Calculated results with some random noise added

{"compound": "alpha-Al2O3", "system": "nearest-neighbor pair of Mg on the Al site and a Ga atom occupying an Al site", "method": "approximate HSE06", "stabilization energy of the pair in Ga_Al(0) + Mg_Al(0) → Ga_Al–Mg_Al(0) [eV]": -0.01}
{"compound": "wurtzite GaN", "space_group": "P63mc", "system": "complex of As on the N sublattice and Cd substituting for Ga at nearest-neighbour separation", "method": "approximate HSE06", "remark": "As_N–Cd_Ga can rearrange into a lower defect", "binding energy for As_N(+1) + Cd_Ga(0) → As_N–Cd_Ga(+1) [eV]": 0.81}